# Properties predicted by machine learning for known or invented materials

With ML-HSE06, we obtain for F<sub>S</sub> in TiS<sub>3</sub> (titanium trisulphide) [#11] (remark: further charges may be stable) a trap level E<sub>t</sub> − E<sub>v</sub> (0/+) of 0.99 eV.

Calculations on N<sub>O</sub> in Ca<sub>3</sub>Zn<sub>3</sub>Te<sub>2</sub>O<sub>12</sub> [#230] with ML-DD-RSH-CAM (remark: further charges may be stable) yield a trap level E<sub>t</sub> − E<sub>v</sub> (0/+) of 2.62 eV.

Calculations on Pb<sub>O</sub> in Ti<sub>3</sub>Sn<sub>7</sub>O<sub>20</sub> [#65] with ML-r²SCAN with HSE06 band edges (remark: further charges may be stable) yield a trap level E<sub>t</sub> − E<sub>v</sub> (0/+) of 2.89 eV.

Calculations on F<sub>Te</sub> in Ga<sub>2</sub>TeSe<sub>2</sub> [#109] with ML-r²SCAN+rVV10 with HSE06 band edges (remark: further charges may be stable) yield a trap level E<sub>t</sub> − E<sub>v</sub> (0/+) of 1.11 eV.